Estimates only: a machine-learned model predicted what each named method would give, and no value below is a calculation or measurement. Some random noise has been added.

Going by ML-HSE06, the binding energy (separated minus paired, all defects neutral) for the F-on-C substitution in the first coordination shell of vanadium substituting for Si in 3C-SiC should be about 1.5 eV.
With the ML-HSE06 functional, the binding energy (separated minus paired, all defects neutral) for a pair of adjacent defects in Al2O3 (C2/m) comprising substitutional As on the O site and interstitial Ag works out to 3.5 eV.
The ML-HSE06 result for the defect-pair binding energy of one Co atom in an interstitial position directly beside La at a site normally held by Al in wurtzite AlN (remark: all defects neutral) is 0.40 eV.
We report the ML-HSE06 binding energy (energy released when two neutral defects form a neutral pair) for a defect pair in zinc-blende InP with an interstitial Fe atom next to a single Cu interstitial as about 0.5 eV.
